Surrogate-model predictions

We ran ML-predicted r²SCAN+rVV10 on TiAlN2(001) [rock salt (100)] on top of PbZrO3(001) (remark: this method failed a lab check: work of separation) and found that its W_sep is 3.1 J/m^2.
We ran ML-predicted r²SCAN+rVV10 on Sb(0001) on top of Nb(110) and found that its W_sep is 1.8 J/m^2.
When AgLaOS(102) on top of GaAs(100) is calculated with ML-predicted r²SCAN+rVV10, the W_sep is 1.1 J/m^2.
When PdAs2(100) on top of CuAu(101) is calculated with ML-predicted r²SCAN+rVV10, the W_sep is 1.8 J/m^2.